{"formula": "monoclinic HfSc4InMo5N9", "sg": "#8", "xc": "ML-HSE", "predicted electronic band gap [eV]": 0.0}
{"formula": "cubic MgAl2O4 (111)/rhombohedral Ca2AsI (0001)", "xc": "ML-r²SCAN+rVV10 with HSE06 band edges", "hole barrier from MgAl2O4 into Ca2AsI [eV]": -2.1}
{"formula": "trigonal barium beryllium vanadium oxide BaBe2V2O8", "sg": "#147", "case": "(11-21)-oriented surface", "xc": "ML-r²SCAN", "surface formation energy [J m-2]": 0.6}
{"formula": "a-GeGaInZnOx (Ge:Ga:In:Zn = 44:25:16:15)", "xc": "ML-r²SCAN", "remark": "a learned potential made the glass", "zero-frequency dielectric constant": 11}
{"formula": "orthorhombic RbNb5Se4O25", "sg": "#55", "xc": "ML-HSE", "high-frequency dielectric constant": 3.6}
{"formula": "NaLiHfNiO4", "sg": "C2/c", "xc": "ML-r²SCAN", "formation energy per atom [eV/atom]": -2.5}
{"formula": "face-centered cubic Ag (110)/cubic PbSe (100)", "xc": "ML-r²SCAN+rVV10 with HSE06 band edges", "remark": "this method failed a lab check", "electron barrier height [eV]": -0.3}
{"formula": "Au (110)/WSSe monolayer (Se side down) contact", "xc": "ML-r²SCAN+rVV10", "unrelaxed W_sep [J m-2]": 0.7}